Values estimated by a neural network for known or invented materials.

tetragonal Ag₂ZnSn in P4/mmm, no. 123 by ML-r2SCAN meta-GGA => reflectance at 450 nm 76.4 %